Every entry in this file is a machine-learned estimate of what the listed functional would return, not a calculated or measured result. Some random noise has been added.

Q: What is the estimated HSE06 binding energy Eb for neutral pair from neutral constituents (isolated defects minus complex) for the complex formed by F substituting for O and interstitial Au in cuprite (cuprous oxide)? A: 2.8 eV.
Note that the estimated r2SCAN segregation energy per atom (most stable interface position minus a position inside the semiconductor) for arsenic occupying one Ge site at the Y (hcp)/Ge(001) interface (remark: an idealized interface) is -1.7 eV.
Applied to selenium occupying one Si site at an interface site in the Ta (bcc)/SiGe(001) stack (remark: an idealized interface), estimated r2SCAN gives the segregation energy (minimum dopant energy over interface sites minus its energy within the semiconductor) as about -2.62 eV.
The estimated r2SCAN number for the relaxed adhesion energy (work per area to split the interface, minimized over which surface keeps the impurity) of the Ni(001)/HfO2(101) (tetragonal zirconia type) interface after the addition of carbon at a dose of 7.8e14 cm^-2 (remark: not checked against measurements) is 0.7 J m⁻².
Property: segregation energy (best interface site versus semiconductor bulk, negative values favour pile-up); system: the boron interstitial in the interfacial region of NiB/Si(110) (remark: an idealized interface); estimated r2SCAN value: -3.7 eV.
The pair binding energy (neutral charge states, negative if unbound) obtained with estimated HSE06 for nitrogen at a site normally held by S in the first coordination shell of the carbon-on-S substitution in single-layer MoS2 is 1.4 eV.
The short answer is that the estimated HSE06 complex binding energy (energy released on pairing) for neutral pair from neutral constituents for the niobium–niobium complex (Nb_i–Nb_i) in cassiterite (SnO2) is 0.00 eV.
Turning to the Al–Mn complex (Al_{i}–Mn_{i}) in InGaZnO4 (P2/m, atomically ordered alloy), the estimated HSE06 E_bind (positive if bound) for neutral pair from neutral constituents amounts to -0.36 eV.
For the impurity-modified work of separation of the Sb(0001)/ruthenium diboride-type RuB2(110) junction incorporating 3.8e14 fluorine atoms per square centimetre (remark: this method has passed no lab check, and failed one on pairs that react), estimated r2SCAN+rVV10 yields about 0.8 J m⁻².
With exchange and correlation described by estimated r2SCAN, the segregation energy per atom (most stable interface position minus a position inside the semiconductor) for the Zr2Rh (relaxed from COD 1524522)/Ge(111) heterointerface hosting one oxygen atom in an interstitial position (remark: an idealized interface) is about -2.21 eV.
The entry for the (Zn_i–Ag_i) defect complex in diamond cubic elemental silicon (Fd-3m) records the estimated HSE06 binding energy of the complex (neutral defects, positive means attraction) as 0.73 eV.
Next is Au(111) bonded to Nb-terminated aluminium diboride-type NbB2(0001) with carbon at a coverage of 0.46 ML in between (remark: this method has passed no lab check, and failed one on pairs that react), where estimated r2SCAN+rVV10 puts the relaxed film-substrate work of separation at 2.95 J m⁻².
Estimated r2SCAN puts the interface segregation energy for beryllium on a host lattice site at the a-Zn0.7Zr0.3O1.3/Si(001) interface (remark: an idealized interface; a learned potential made the glass) at -0.8 eV.
For reference, the estimated HSE06 complex binding energy (neutral pair from neutral constituents, positive if bound) for an interstitial vanadium atom complexed with an arsenic-for-nitrogen substitution in wurtzite GaN is 0.8 eV.
Our estimated HSE06 estimate of the E<sub>bind</sub> (neutral pair from neutral constituents, energy released on pairing) for As on O's site next to interstitial Nb in monoclinic ZrO2 (P21/c) is about 3.4 eV.
Evaluating the pairing energy (neutral pair from neutral constituents, energy released on pairing) for Al on Ga's site next to Cd on Ga's site in β-Ga2O3 (C2/m) with estimated HSE06 gives about 0.5 eV.
